Machine-learning estimates, not calculations

estimated r²SCAN+rVV10 run on hexagonal GdInO3(10-10) with a cubic ScPt3(100) overlayer (remark: this method failed a lab check: work of separation) finished: work of interfacial separation = 2.3 J/m²
estimated r²SCAN+rVV10 run on B-terminated Ta2B(001) covered by Pb(111) (remark: this method has passed no lab check, and failed one on pairs that react) finished: work of separation (WoS) = 1.8 J/m²
estimated r²SCAN+rVV10 run on tetragonal Zr3Si(100) with a CsCl-type ErMg(110) overlayer finished: work of interfacial separation = 2.6 J/m²
estimated r²SCAN+rVV10 run on cubic YH2(110) with a CdI2-type PdTe2(0001) overlayer finished: work of interfacial separation = 1.8 J/m²
estimated r²SCAN+rVV10 run on hexagonal NbAu2(10-11) with a hexagonal Ru(10-11) overlayer finished: work of interfacial separation = 4.6 J/m²
estimated r²SCAN+rVV10 run on cubic HoTe(100) with a hexagonal WC(10-11) overlayer finished: work of interfacial separation = 2.2 J/m²
estimated r²SCAN+rVV10 run on I41/amd Sn(100) on P43212 Y2Ge2O7(001) (remark: this method failed a lab check: work of separation) finished: work of interfacial separation = 0.7 J/m²
estimated r²SCAN+rVV10 run on hexagonal Hf5Al3N(10-10) with a B2 PrCd(110) overlayer finished: work of interfacial separation = 2.4 J/m²
estimated r²SCAN+rVV10 run on orthorhombic SiSe2(010) with a cubic YP(100) overlayer (remark: this method failed a lab check: work of separation) finished: work of interfacial separation = 0.4 J/m²
estimated r²SCAN+rVV10 run on P6/mmm TiB2(0001) on Fm-3m NdSb(100) finished: work of interfacial separation = 2.5 J/m²
estimated r²SCAN+rVV10 run on Fd-3m LaRh2(110) on Fm-3m Rb2S(110) (remark: this method failed a lab check: work of separation) finished: work of interfacial separation = 1.1 J/m²
estimated r²SCAN+rVV10 run on Pm-3m ThTe(110) on Cmc21 Ag2GeS3(100) (remark: this method failed a lab check: work of separation) finished: work of interfacial separation = 1.3 J/m²
estimated r²SCAN+rVV10 run on hexagonal MoS2(0001) with a cubic GeTe(111) overlayer finished: work of interfacial separation = 0.3 J/m²
estimated r²SCAN+rVV10 run on orthorhombic Ir2Si(001) with an α-Ti3AlC2(0001) overlayer finished: work of interfacial separation = 5.3 J/m²
estimated r²SCAN+rVV10 run on hexagonal Co(0001) with a tetragonal NbP(103) overlayer finished: work of interfacial separation = 3.7 J/m²
estimated r²SCAN+rVV10 run on orthorhombic Fe3C(010) with an orthorhombic YGe(010) overlayer finished: work of interfacial separation = 3.2 J/m²
estimated r²SCAN+rVV10 run on Pnma Cr3C(001) on Pnma NiGe(001) finished: work of interfacial separation = 4.6 J/m²
estimated r²SCAN+rVV10 run on P42/mnm MnF2(100) on Pm-3m BaSnO3(110) finished: work of interfacial separation = 1.5 J/m²
estimated r²SCAN+rVV10 run on CsCl-type YbPd(111) with a bcc Cr(100) overlayer finished: work of interfacial separation = 2.7 J/m²
estimated r²SCAN+rVV10 run on C2/c Pd5B2(100) on Pm-3m HoRh(110) finished: work of interfacial separation = 3.2 J/m²
estimated r²SCAN+rVV10 run on I4/mmm MoSi2(101) on I41/amd Sn(110) finished: work of interfacial separation = 2.2 J/m²
estimated r²SCAN+rVV10 run on orthorhombic NiSi(001) with a face-centered cubic Al(110) overlayer finished: work of interfacial separation = 2.4 J/m²
estimated r²SCAN+rVV10 run on cubic NdB6(111) with a hexagonal LaGa2(0001) overlayer finished: work of interfacial separation = 1.9 J/m²
estimated r²SCAN+rVV10 run on Fd-3m HfMo2(111) on F-43m InSb(100) (remark: this method failed a lab check: work of separation) finished: work of interfacial separation = 3.1 J/m²